{"compound": "Sc4Pd3Cu", "space_group": "P4/mmm", "method": "ML-r²SCAN", "ΔHf [eV atom⁻¹]": -0.7}